Compound  Method  Interfacial energy γ [J m⁻²]
Zr2Rh/Si(001), with Mg segregation  ML-r2SCAN  -0.30
RhSn2/GaN(0001)  ML-r2SCAN  1.56
PtCoO2/β-Ga2O3(001)  ML-r2SCAN  0.65
TiIr/AlP(001)  ML-r2SCAN  0.76
ScRh/ZnSe(001)  ML-r2SCAN  0.18
SrSi on α-Ga2O3(0001)  ML-r2SCAN  -3.77
NbRh3/3C-SiC(001)  ML-r2SCAN  1.55
TiIr3/InAlAs2(001)  ML-r2SCAN  0.87
AgZn/Si(001)  ML-r2SCAN  0.96
PdBi2/Si(110), with Y segregation  ML-r2SCAN  0.19
NiZn/c-BN(001)  ML-r2SCAN  4.50
Ta2Co/α-Ga2O3(0001)  ML-r2SCAN  -1.70
NbH2/GaSb(110)  ML-r2SCAN  1.06
HfSi2/H-terminated diamond(111)  ML-r2SCAN  0.54
NbAl3/AlN(0001)  ML-r2SCAN  1.97
Er3Si5 on BeTe(110)  ML-r2SCAN  -0.17
Yb3Si5 on In2AsP(001)  ML-r2SCAN  0.21
Hf5Ga3 on GaAs(110)  ML-r2SCAN  0.17
Eu/6H-SiC(0001)  ML-r2SCAN  1.03
Nb3Au on AlN(0001)  ML-r2SCAN  2.14
MgLa/BeTe(001)  ML-r2SCAN  -1.40
ZrSi2/CdZnTe2(001)  ML-r2SCAN  0.11
CoSi/Cd2SeTe(110)  ML-r2SCAN  1.81
PdSb/Ge(110)  ML-r2SCAN  0.57